SrRh₂Si₂ [I4/mmm], (103) surface / ML-r2SCAN meta-GGA / specific surface energy: 1.29 J m-2
In₀.₁₂₅Al₀.₂₅Ga₀.₆₂₅As₀.₅₆₂₅Sb₀.₄₃₇₅/In₀.₂₅Al₀.₇₅As₀.₅₆₂₅Sb₀.₄₃₇₅, coherently strained to (001)-oriented InP / ML-HSE06 with spin–orbit coupling (remark: this method failed a lab check) / VBO (In₀.₁₂₅Al₀.₂₅Ga₀.₆₂₅As₀.₅₆₂₅Sb₀.₄₃₇₅ relative to In₀.₂₅Al₀.₇₅As₀.₅₆₂₅Sb₀.₄₃₇₅): 0.17 eV
Au, Hf at infinite dilution / ML-r2SCAN meta-GGA / solution energy relative to the elemental solute: -1.80 eV
Ag₄SiO₄(110) [P4₂/n] on top of AlSb(100) [F-43m] / ML-r²SCAN+rVV10 with HSE06 band edges / VBO (Ag₄SiO₄ relative to AlSb): -1.14 eV
V₂NiPt₃ [Pmm2] / ML-r2SCAN meta-GGA / enthalpy of formation: -0.54 eV per atom
a-Ge₀.₆₆Ti₀.₁₈Te₀.₁Nb₀.₀₆O₂.₀₃ / ML-r²SCAN with HSE06's shift (remark: a learned potential made the glass; this method failed a lab check) / predicted Tauc optical gap: 4.51 eV
ZrZn/AlGaAs₂(110) / ML-r2SCAN meta-GGA / interface energy per unit area: 0.08 J m-2
ScNi₂/AlGaSb₂(001) / ML-r2SCAN meta-GGA / interface energy per unit area: 0.36 J m-2
NaRhPb₂ [Cmcm], (011) surface / ML-r2SCAN meta-GGA / meta-GGA (r2SCAN) adsorption energy for *S: -1.36 eV
Pd(001) bonded to VB(111) (CrB type) / ML-r²SCAN+rVV10 (remark: this method failed a lab check) / ideal work of separation: 4.58 J m-2
Sc₃InO₆ [R-3] / ML-r²SCAN+U / predicted energy gap: 4.65 eV
amorphous Lu0.9Ta0.1O1.6 on 4H-SiC / ML-r²SCAN with hybrid band edges (remark: a learned potential made the glass; this method failed a lab check) / electron injection barrier: 0.20 eV
Pt₅CdAs [P4/mmm], (001) surface / ML-r2SCAN meta-GGA / DFT-r2SCAN OOH adsorption energy: 3.81 eV
Mg2Ag5In5 [Pmmm] / ML-r2SCAN meta-GGA / modulus of elasticity in shear: 20.3 GPa
Fe₀.₆B₀.₂₃Co₀.₁₇ metallic glass / ML-r2SCAN meta-GGA (remark: a learned potential made the glass; the modulus is about 15% above a fully relaxed glass's) / Young's modulus E: 185 GPa
LiGeSiN₃ [Cc] / ML-r2SCAN meta-GGA (remark: without LO-TO splitting) / highest optical phonon frequency at Γ: 971 cm⁻¹
single-layer BiOI/graphite interface / ML-r²SCAN+rVV10 with HSE06 band edges (remark: this method failed a lab check) / n-type SBH: -0.15 eV
Na₃TaSe₄ [Pnma], (010) surface / ML-r²SCAN+rVV10 / IP: 5.05 eV
Bi₃ScSi₆O₁₈ [Cc] / ML-r2SCAN meta-GGA / conduction-band effective mass: 1.65 m₀
BaCa₈Al₃Ag₄W₆ [P-62m] / ML-r2SCAN meta-GGA / plasma frequency: 2.39 eV
LaNi₂Al₅ [Immm] / ML-r2SCAN meta-GGA / plasma frequency: 4.83 eV
CsYBeTe₃ [Cmcm], H interstitial (Hᵢ) / ML-HSE06 hybrid DFT (remark: further charges may be stable) / E(1+/0) - E_VBM: 0.81 eV
CaNb3Sb4 [P-43m], Nb and Ca on each other's sites, charge: 0 / ML-r²SCAN+rVV10 / ΔE for site exchange of a nearby atom pair: 0.98 eV
amorphous Si19Ge6Se53In22 / ML-r²SCAN+rVV10 (remark: a learned potential made the glass) / Young's modulus E: 26.2 GPa
amorphous SiO2/HfO2 with an oxide layer of 75% Sn and 25% B / ML-r2SCAN meta-GGA (remark: a learned potential made the glass; this method failed a lab check; the HfO2 is largely crystalline) / Vth shift: -0.041 V
Y2TeO6 [P21/c], (100) surface / ML-r2SCAN meta-GGA / IP: 6.23 eV
InAlAs (In content 81.25%)/InAlSb (In content 18.75%), coherently strained to (001)-oriented InP / ML-HSE06 with spin–orbit coupling (remark: this method failed a lab check) / CBO (In₀.₁₈₇₅Al₀.₈₁₂₅Sb relative to In₀.₈₁₂₅Al₀.₁₈₇₅As): 0.76 eV
ordered Ga₀.₅Al₁.₅O₃ [P-1], Mg substitutional on Al (MgAl) / ML-HSE06 hybrid DFT (remark: further charges may be stable) / E(0/1-) - E_VBM: 0.77 eV
amorphous Ta85Ti15 oxide / ML-r²SCAN with HSE06's shift (remark: a learned potential made the glass; this method failed a lab check) / predicted Tauc optical gap: 4.48 eV
single-layer ZrS₃/Pt₃Sn(111) interface / ML-r²SCAN+rVV10 / Wad (unrelaxed): 0.86 J m-2
KTa₀.₅Nb₀.₅O₃/PbSnO₃, coherently strained to (001)-oriented Ba₀.₅Sr₀.₅HfO₃ / an ML model of a dielectric-dependent hybrid with spin–orbit coupling (remark: this method failed a lab check) / VBO (KTa₀.₅Nb₀.₅O₃ relative to PbSnO₃): -0.19 eV
amorphous SiO₂/HfO₂ with a mixed-oxide dipole layer (50% Ce, 50% Ta) / ML-r2SCAN meta-GGA (remark: a learned potential made the glass; this method failed a lab check; the HfO2 is largely crystalline) / Vth shift: -0.438 V